Estimates, from a fitted model

For each compound: ML-estimated Debye temperature [K]; ML-estimated heat conductivity [W/(m K)]; ML-estimated formation enthalpy [eV per atom]; ML-estimated modulus of compression [GPa]; ML-estimated modulus of elasticity [GPa]
Co4Nb3 387, 9.5, -0.18, 220, 233
Al2Zn3Ge6O18 500, 5.2, -2.2, 134, 143
Na₂Fe₃Se₄ [Fddd, orthorhombic] 203, 2.11, -0.69, 31.1, 37.6
CeCoP 324, 3.64, -1.2, 104, 145
Ni2Pd3Si 325, 29.8, -0.37, 188, 179
PbTe₀.₆Se₀.₂₈O₀.₀₇S₀.₀₅ 164, 0.88, -0.43, 43.2, 59
K₀.₂₅Rb₀.₇₅LuW₂O₈ 291, 2.56, -2.7, 102, 95
Rb₄K₂ZnTi₂O₈ [P4₂/mnm, tetragonal] 264, 0.98, -2.4, 41.8, 42.6
Ce₉Nb₅O₅ 218, 8.1, -1.6, 83, 93
Mo₄Re₂Y₈ 223, 3.33, -0.06, 82, 83
Os₀.₆₁Pt₀.₃₉ [P6₃/mmc, hexagonal] 387, 57, 0.05, 352, 477
LaTl₀.₃₂Rb₀.₀₈Te₂ 164, 0.60, -1.5, 40.6, 51
Mn₀.₉₁Ga₀.₀₉ [Im3̄m, cubic] 427, 8.6, -0.08, 117, 185
Sc₀.₂₆MnLu₀.₇₄Si 362, 3.39, -0.64, 111, 169
TiAlPt₂ 237, 10.1, -0.9, 202, 127
Sr₂MgH₄P₂O₁₀ 483, 1.62, -2.5, 71, 101
Ho6GaFe2 209, 1.10, -0.26, 58, 74
Ag₂BaMnS₄ [P2/m, monoclinic] 201, 0.70, -0.9, 48.7, 46.7
Co2Rh 433, 93, -0.01, 211, 244
ZrGePd₂ 225, 7.2, -0.8, 145, 102
Zr0.05Pt0.95 240, 36.8, -0.13, 275, 181
Zr₀.₉₄Co₀.₀₆Ru₄P₂ 389, 9.0, -0.73, 236, 267
Ti3Cu5 379, 23.0, -0.09, 129, 144
Ta₂Ag₂O₇ 355, 3.13, -2.1, 168, 194
NdGe₂Mo₂C 351, 11.8, -0.45, 153, 210
SiRu₂ [P6₃/mmc, hexagonal] 428, 14.0, -0.36, 249, 286
BaTiTe₃ 171, 0.53, -1.3, 34.4, 42.8
Nb₀.₁₉Sc₀.₈₁ 318, 14.9, -0.08, 66, 81
AgS₂ 238, 9.1, -0.09, 59, 45.4
SrSb4 172, 3.15, -0.46, 32.1, 42.1
Ba₀.₉₂Ni₄Sb₅.₃Sn₆.₇ 264, 17.3, -0.32, 84, 110
Co₁₅Si₄ 430, 17.3, -0.26, 206, 208